Every entry in this file is a machine-learned estimate of what the listed functional would return, not a calculated or measured result. Some random noise has been added.

ML-r²SCAN relaxed film-substrate work of separation for the Mg(0001)/baddeleyite-structured HfO$_2$(-111) stack with Cl impurities at 4.6e14 cm⁻² between the layers (remark: not checked against measurements): about 0.52 J/m^2.
For the Cr(110)/Ni$_2$Si(100) stack with 11.6 atoms/nm² of O between the layers (remark: this method has passed no lab check, and failed one on pairs that react), the relaxed work of separation (impurity left on the energetically preferred surface) at the ML-r2SCAN+rVV10 level of theory is 1.23 J/m^2.
The ML-r2SCAN+rVV10 value of the separation energy per unit area (after relaxation, impurity kept on the side that minimizes the energy) for the Co(0001)/WO$_3$(001) junction incorporating a sheet density of 2.8e14 Cl atoms per cm² (remark: this method failed a lab check: a work of adhesion's change between two substrates) is 0.7 J/m^2.
Here the interfacial work of separation (both surfaces relaxed, impurity retained by the one that binds it more strongly) for Ni(001) in contact with zinc blende-structured SiC(110) across an interface containing an amount of H equivalent to 0.44 ML (remark: this method failed its lab check) is given by ML-r2SCAN+rVV10 as 2.66 J/m^2.
The value we adopt for the ML-r²SCAN relaxed work of adhesion of the Cr(110)-on-Ta-terminated tungsten carbide-structured TaN(0001) interface carrying a sheet density of 2.7e14 B atoms per cm² (remark: not checked against measurements) is about 6.6 J/m^2.
Result for an interface holding B impurities at 1.4e15 cm⁻² between Ir(111) and MgWO$_4$(010) (remark: this method failed a lab check: a work of adhesion's change between two substrates), ML-r2SCAN+rVV10 level, relaxed film-substrate work of separation: 1.63 J/m^2.
The ML-r2SCAN+rVV10 functional places the relaxed separation work (lower of the values for leaving the impurity on the film or on the substrate) for the Cu(111)-on-TiSi-terminated Ti$_5$Si$_3$(10-11) interface carrying 10.7 atoms of B per square nanometre (remark: this method has passed no lab check, and failed one on pairs that react) at 2.2 J/m^2.
